Estimated by a model fitted to DFT

Formula & Space group & Case & Method & Remark & Result \\
\hline
2H-WS2 & P63/mmc & Ge on W's site next to Te on S's site & estimated HSE06 hybrid DFT & - & binding energy E$_b$ (positive if bound) for Fermi energy at the valence band edge 0.14 eV \\
β-silicon nitride & - & rhenium incorporated on the silicon sublattice next to titanium incorporated on the silicon sublattice (Re$_{\mathrm{Si}}$–Ti$_{\mathrm{Si}}$) & surrogate HSE06 hybrid DFT & - & binding energy E$_b$ (positive if bound) for Re$_{\mathrm{Si}}^{+1}$ + Ti$_{\mathrm{Si}}^{0}$ → (Re$_{\mathrm{Si}}$-Ti$_{\mathrm{Si}}$)$^{+1}$ 0.17 eV \\
cuprite cuprous oxide & - & phosphorus hopping between interstitial positions, singly negative & surrogate r2SCAN meta-GGA & - & migration barrier 0.75 eV \\
SnO2 & P42/mnm & Nb migration by the interstitial mechanism, rutile, charge +2 & ML-predicted r2SCAN meta-GGA & - & migration barrier 1.53 eV \\
α-quartz SiO2 & P3221 & C on O's site next to Na on Si's site & estimated HSE06 hybrid DFT & shallow levels aren't counted & (+2/+1) level relative to the valence band maximum 2.5 eV \\
4H-SiC & P63mc & interstitial F next to interstitial Mn & ML-HSE06 hybrid DFT & - & binding energy E$_b$ (positive if bound) for neutral pair from neutral constituents 3.19 eV \\
monoclinic hafnium oxide & P2$_1$/c & barium incorporated on the hafnium sublattice next to rhenium incorporated on the hafnium sublattice (Ba$_{\mathrm{Hf}}$–Re$_{\mathrm{Hf}}$) & ML-estimated HSE06 hybrid DFT & - & binding energy E$_b$ (positive if bound) for Fermi energy at the conduction band edge -0.75 eV \\
ZrO2 & P21/c & Cr migration by the interstitial mechanism, monoclinic, charge 0 & surrogate HSE06 hybrid DFT & - & migration barrier 2.37 eV \\
wurtzite aluminum nitride & P6$_3$mc & nitrogen on the aluminum site next to an aluminum vacancy defect (N$_{\mathrm{Al}}$–Vac$_{\mathrm{Al}}$) & ML-estimated HSE06 hybrid DFT & - & binding energy E$_b$ (positive if bound) for N$_{\mathrm{Al}}^{+1}$ + Vac$_{\mathrm{Al}}^{0}$ → (N$_{\mathrm{Al}}$-Vac$_{\mathrm{Al}}$)$^{+1}$ 2 eV \\
orthorhombic yttrium fluoride & - & germanium hopping between interstitial positions, doubly positive & estimated r2SCAN meta-GGA & - & migration barrier 1.45 eV \\
diamond-cubic germanium & Fd$\bar{3}$m & arsenic at a substitutional site next to tellurium at a substitutional site (As$_{\mathrm{Ge}}$–Te$_{\mathrm{Ge}}$) & surrogate HSE06 hybrid DFT & shallow levels aren't counted & (+3/+2) level relative to the valence band maximum 0.14 eV \\
beta-Ga2O3 & C2/m & Mg on Ga's site next to P on O's site & ML-predicted HSE06 hybrid DFT & - & binding energy E$_b$ (positive if bound) for neutral pair from neutral constituents 2.01 eV \\
hexagonal boron nitride & - & scandium incorporated on the boron sublattice next to yttrium incorporated on the boron sublattice (Sc$_{\mathrm{B}}$–Y$_{\mathrm{B}}$) & surrogate HSE06 hybrid DFT & - & binding energy E$_b$ (positive if bound) for Fermi energy at mid-gap 0.52 eV \\
InGaZnO4 & P2/m & Cd on Ga's site next to Zn on Ga's site, an ordered alloy & ML-HSE06 hybrid DFT & shallow levels aren't counted & (-1/-2) level relative to the valence band maximum 1.21 eV \\
tetragonal tin monoxide & - & silicon hopping between interstitial positions, net charge +4 & surrogate HSE06 hybrid DFT & - & migration barrier 1.3 eV \\
bcc tantalum & - & tantalum-vacancy-assisted migration of tantalum-site sulfur & ML-estimated r2SCAN meta-GGA & - & migration barrier 1.14 eV \\